Estimated by a model fitted to DFT

| compound | space group | case | functional | remark | result |
|---|---|---|---|---|---|
| monoclinic HfO2 | P21/c | I-on-O substitution immediately neighbouring La at a site normally held by Hf | ML-estimated HSE06 | - | fixed-charge binding energy for I_O(+5) + La_Hf(+1) → I_O–La_Hf(+6) 1.52 eV |
| corundum (Al2O3) | - | complex of a vacancy on the Al sublattice and interstitial O at nearest-neighbour separation | ML-estimated HSE06 | shallow levels aren't counted | thermodynamic -2/-3 level above the valence band 2.96 eV |
| ZrO2 | P21/c | substitutional Se on the O sublattice diffusing with a O vacancy, q = +2, monoclinic | ML-estimated HSE06 | - | migration barrier 2.47 eV |
| 4H-SiC | - | Sb on C's site next to interstitial C | ML-HSE06 | - | binding energy for all-neutral constituents 1.51 eV |
| monoclinic Ga2O3 | - | K interstitial and As on the Ga sublattice on neighbouring sites | surrogate HSE06 | - | complex binding energy for total charge +1 0.21 eV |
| diamond cubic Si | Fd-3m | W replacing a Si atom paired with a N_i interstitial | estimated HSE06 | shallow levels aren't counted | +1/0 level relative to the VBM 1.09 eV |
| α-quartz SiO2 | - | interstitial Cr beside a C_Si substitution | estimated HSE06 | shallow levels aren't counted | thermodynamic +1/0 level above the valence band 4.42 eV |
| wurtzite AlN | - | Nb substituting for Al paired with S replacing a N atom | ML-predicted HSE06 | - | binding energy associated with Nb_Al(0) + S_N(+1) → Nb_Al–S_N(+1) 0.58 eV |
| zinc-blende ZnTe | - | I on the Te site paired with a Te vacancy, q = +2 | ML-estimated HSE06 | - | migration barrier 1.77 eV |